Estimated by a model fitted to DFT

We ran ML-estimated r2SCAN+rVV10 on the Cu (001)/N-ended antiperovskite-type Ti3AlN (111) interface (remark: this method has passed no lab check, and failed one on pairs that react) and found that its separation work is 2.8 J m-2.

When Fm-3m Ir (100) on a Fm-3m Rb2S (111) substrate is calculated with ML-estimated r2SCAN+rVV10 (remark: this method failed a lab check: work of separation), the ideal work of separation (W_sep) is 0.5 J m-2.

We ran ML-estimated r2SCAN+rVV10 on I4/m Nb21S8 (100) on a P63/mmc Zr (0001) substrate and found that its ideal work of separation (W_sep) is 3.6 J m-2.

When Pm-3m YMg (100) on a Pm-3n V3Sb (100) substrate is calculated with ML-estimated r2SCAN+rVV10, the ideal work of separation (W_sep) is 2.7 J m-2.

When Pna21 LiB3O5(100) on I41/a SrMoO4(112) is calculated with ML-estimated r2SCAN+rVV10, the ideal work of separation (W_sep) is 0.8 J m-2.

We ran ML-estimated r2SCAN+rVV10 on P-62m Pd2Si (0001) on a Pm-3m TmIn3 (110) substrate and found that its ideal work of separation (W_sep) is 2.5 J m-2.

We ran ML-estimated r2SCAN+rVV10 on P6/mmm CoSn (20-21) on a P63mc PbI2 (0001) substrate (remark: this method failed a lab check: work of separation) and found that its ideal work of separation (W_sep) is 0.3 J m-2.

When I4/mcm V5Si3(101) on P-1 Te3SeO8(001) is calculated with ML-estimated r2SCAN+rVV10 (remark: this method failed a lab check: work of separation), the ideal work of separation (W_sep) is 3.5 J m-2.

When Pm-3n V3Sb (100) on a Pnma Pd3B (110) substrate is calculated with ML-estimated r2SCAN+rVV10, the ideal work of separation (W_sep) is 4.1 J m-2.

When P-4m2 AlGaAs2 (100) [zincblende (110)] on a Fm-3m NaF (100) substrate is calculated with ML-estimated r2SCAN+rVV10, the ideal work of separation (W_sep) is 0.5 J m-2.

When I41/amd Mo2N(100) on R-3m TlBiS2(10-14) is calculated with ML-estimated r2SCAN+rVV10 (remark: this method failed a lab check: work of separation), the ideal work of separation (W_sep) is 2 J m-2.

When P4/nmm LaCuOS (001) on a Fd-3m ZnGa2O4 (100) substrate is calculated with ML-estimated r2SCAN+rVV10, the ideal work of separation (W_sep) is 1.5 J m-2.

We ran ML-estimated r2SCAN+rVV10 on Fm-3m Ag (110) on a P63/mmc Ru (10-10) substrate and found that its ideal work of separation (W_sep) is 2.9 J m-2.

When the NiAl (110)/MoN-ended δ-MoN-type MoN (11−20) interface is calculated with ML-estimated r2SCAN+rVV10 (remark: this method has passed no lab check, and failed one on pairs that react), the separation work is 2.8 J m-2.

We ran ML-estimated r2SCAN+rVV10 on Cmcm SrSn (001) on a Cmcm BaZnOS (010) substrate (remark: this method failed a lab check: work of separation) and found that its ideal work of separation (W_sep) is 0.8 J m-2.

When Pmmn Ag3Sn (001) on a P63/mmc TlInS2 (10-10) substrate is calculated with ML-estimated r2SCAN+rVV10 (remark: this method failed a lab check: work of separation), the ideal work of separation (W_sep) is 0.5 J m-2.

We ran ML-estimated r2SCAN+rVV10 on C2/c Ba2ZnO3 (001) on a P4/nmm PrOCl (001) substrate and found that its ideal work of separation (W_sep) is 0.5 J m-2.

We ran ML-estimated r2SCAN+rVV10 on I4/m Hf5Te4 (110) on a Fd-3m TiW (110) [bcc (110)] substrate and found that its ideal work of separation (W_sep) is 2.2 J m-2.

We ran ML-estimated r2SCAN+rVV10 on P21/c Co2Al9(101) on Pmmn Cu3Ge(001) and found that its ideal work of separation (W_sep) is 2.5 J m-2.

When Pm-3m HfIr3 (110) on a Fm-3m Cu (111) substrate is calculated with ML-estimated r2SCAN+rVV10, the ideal work of separation (W_sep) is 3.9 J m-2.

We ran ML-estimated r2SCAN+rVV10 on Fm-3m Ar(110) on C2221 Y3TaO7(100) and found that its ideal work of separation (W_sep) is 0.2 J m-2.

We ran ML-estimated r2SCAN+rVV10 on P-3m1 MgBr2 (0001) on a Pnma SnS (100) substrate and found that its ideal work of separation (W_sep) is 0.2 J m-2.

We ran ML-estimated r2SCAN+rVV10 on P4/mmm CoPt (100) on a Fd-3m LaRu2 (111) substrate and found that its ideal work of separation (W_sep) is 3.6 J m-2.

We ran ML-estimated r2SCAN+rVV10 on Pnma ZrGe (001) on a Fm-3m Ir (111) substrate and found that its ideal work of separation (W_sep) is 4 J m-2.